Estimated by a model fitted to DFT

| formula | theory | remark | result |
|---|---|---|---|
| PmPo(100) (Fm-3m) deposited on YbIn(111) (Pm-3m) | estimated r2SCAN+rVV10 | - | ideal work of separation (W<sub>sep</sub>) 1.34 J m-2 |
| CoB(110) (Pnma) deposited on HfO<sub>2</sub>(100) (P4<sub>2</sub>/nmc) | estimated r2SCAN+rVV10 | this method failed a lab check: work of separation | ideal work of separation (W<sub>sep</sub>) 1.96 J m-2 |
| SrH<sub>2</sub>(001) (Pnma) deposited on CuSbS<sub>2</sub>(001) (Pnma) | estimated r2SCAN+rVV10 | - | ideal work of separation (W<sub>sep</sub>) 1.28 J m-2 |
| YSi(010) (Cmcm) deposited on Pt<sub>2</sub>Te<sub>3</sub>(0001) (R-3m) | estimated r2SCAN+rVV10 | - | ideal work of separation (W<sub>sep</sub>) 1.33 J m-2 |
| V<sub>2</sub>MoO<sub>8</sub>(010) (Cmm2) deposited on C(110) (Fd-3m) | estimated r2SCAN+rVV10 | - | ideal work of separation (W<sub>sep</sub>) 1.73 J m-2 |
| Ba(110) on GeO2(110) (rutile structure) | estimated r2SCAN+rVV10 | this method failed a lab check: a work of adhesion's change between two substrates | separation work 2.08 J m-2 |
| Cmcm HfSi2(010) on P63/mmc LiO(11-20) | estimated r2SCAN+rVV10 | this method failed a lab check: work of separation | ideal work of separation (W<sub>sep</sub>) 5.54 J m-2 |
| Pm-3m BaMoO3(111) on Pm-3m YbHg(110) | estimated r2SCAN+rVV10 | - | ideal work of separation (W<sub>sep</sub>) 2.34 J m-2 |
| Co(0001) on Ca-ended CaZrO<sub>3</sub>(010) | estimated r2SCAN+rVV10 | this method failed a lab check: a work of adhesion's change between two substrates | separation work 1.16 J m-2 |
| Ta<sub>2</sub>N(0001) (P-31m) deposited on YAg(111) (Pm-3m) | estimated r2SCAN+rVV10 | - | ideal work of separation (W<sub>sep</sub>) 3.27 J m-2 |
| Pm-3m YbIn(100) on P63/mmc WS2(0001) | estimated r2SCAN+rVV10 | this method failed a lab check: work of separation | ideal work of separation (W<sub>sep</sub>) 1.35 J m-2 |
| Ni<sub>3</sub>Ge(100) (Pm-3m) deposited on ThOS(001) (P4/nmm) | estimated r2SCAN+rVV10 | this method failed a lab check: work of separation | ideal work of separation (W<sub>sep</sub>) 2.43 J m-2 |
| MoO<sub>2</sub>(10-1) (P2<sub>1</sub>/c) deposited on YPt<sub>2</sub>(111) (Fd-3m) | estimated r2SCAN+rVV10 | - | ideal work of separation (W<sub>sep</sub>) 3.28 J m-2 |
| Ta<sub>2</sub>N(0001) (P-31m) deposited on CdF<sub>2</sub>(111) (Fm-3m) | estimated r2SCAN+rVV10 | this method failed a lab check: work of separation | ideal work of separation (W<sub>sep</sub>) 2.43 J m-2 |
| In(110) (I4/mmm) deposited on Nb<sub>2</sub>GaC(10-10) (P6<sub>3</sub>/mmc) | estimated r2SCAN+rVV10 | - | ideal work of separation (W<sub>sep</sub>) 1.69 J m-2 |
| Ba<sub>3</sub>SiO<sub>5</sub>(001) (I4/mcm) deposited on Cs<sub>2</sub>ZrCl<sub>6</sub>(100) (Fm-3m) | estimated r2SCAN+rVV10 | - | ideal work of separation (W<sub>sep</sub>) 0.38 J m-2 |
| Co<sub>2</sub>MnGa(110) (Fm-3m) deposited on AlAs(110) (F-43m) | estimated r2SCAN+rVV10 | this method failed a lab check: work of separation | ideal work of separation (W<sub>sep</sub>) 2.31 J m-2 |
| Ti<sub>4</sub>O<sub>5</sub>(101) (I4/m) deposited on Ag<sub>2</sub>F(01-11) (P-3m1) | estimated r2SCAN+rVV10 | - | ideal work of separation (W<sub>sep</sub>) 3.48 J m-2 |
| TaC(100) (Fm-3m) deposited on Co<sub>2</sub>MnGe(100) (Fm-3m) | estimated r2SCAN+rVV10 | - | ideal work of separation (W<sub>sep</sub>) 3.52 J m-2 |
| Cu<sub>2</sub>SnTe<sub>3</sub>(010) (Imm2) deposited on Gd<sub>3</sub>Ga<sub>5</sub>O<sub>12</sub>(110) (Ia-3d) | estimated r2SCAN+rVV10 | this method failed a lab check: work of separation | ideal work of separation (W<sub>sep</sub>) 0.66 J m-2 |
| TaIrTe<sub>4</sub>(001) (Pmn2<sub>1</sub>) deposited on HfO<sub>2</sub>(001) (P4<sub>2</sub>/nmc) | estimated r2SCAN+rVV10 | this method failed a lab check: work of separation | ideal work of separation (W<sub>sep</sub>) 0.3 J m-2 |
| NiSi(111) (Pnma) deposited on V<sub>3</sub>B<sub>4</sub>(001) (Immm) | estimated r2SCAN+rVV10 | - | ideal work of separation (W<sub>sep</sub>) 4.55 J m-2 |
| Pb<sub>2</sub>OClF(010) (Cmme) deposited on AlInAs<sub>2</sub>(001) (P-4m2) [zincblende (100)] | estimated r2SCAN+rVV10 | - | ideal work of separation (W<sub>sep</sub>) 0.49 J m-2 |
| Ca(111) on YAlO<sub>3</sub>(010) | estimated r2SCAN+rVV10 | this method failed a lab check: a work of adhesion's change between two substrates | separation work 2.72 J m-2 |